crystal  symmetry  functional  remark  result
Pm-3m Sr3SnO(110) on Pm-3m LaZn(110)  -  ML-r2SCAN+rVV10  this method failed a lab check  work of separation 0.9 J/m²
trigonal Bi₂O₆SrTe  P31m  ML-DFT-r2SCAN  -  electronic permittivity 5.0
a-Si₀.₄Al₀.₂₃B₀.₂Zr₀.₁₇O₁.₇₈₅  -  ML-r2SCAN+rVV10  a learned potential made the glass  formation energy -3.0 eV/atom
P63/mmc Zr(0001) on R-3m YOF(0001)  -  ML-r2SCAN+rVV10 with HSE06 band edges  this method failed a lab check  electron barrier 1.8 eV